Ni4Ge3Si (space group P21/m), (012) surface by an ML model of the study of adsorption in HSE06+D4 (starting from r2SCAN's structures) → adsorption energy of hydrogen from HSE06 with the D4 dispersion correction -0.7 eV
tetragonal Ag1 In1 Mg2 Se4 (space group #121), Mg_In center by ML-HSE06 (remark: further charges may be stable) → E(0/-) - E_VBM 0.3 eV
Ti4NiN3 (space group Cm) by ML-PBEsol → resistivity ρ at 300 K 55 μΩ·cm
orthorhombic C5H4Cl2N2O (space group #33) by ML-r2SCAN+rVV10 → effective mass of electrons 5 m_0
Ba6Y6Ga14S35 (space group F222) by ML-r2SCANh → optical dielectric constant 5.2
monoclinic As8 In1 S24 Sb7 (space group #12) by ML-r2SCAN → ΔE_f -0.2 eV per atom
cubic As4 O8 Pb3 (space group #204) by ML-r2SCAN+rVV10 → ΔE_f -1.3 eV per atom
orthorhombic C2 O9 Ta2 (space group #59), (001)-oriented surface by ML-r2SCAN → E_vac − E_VBM 8.3 eV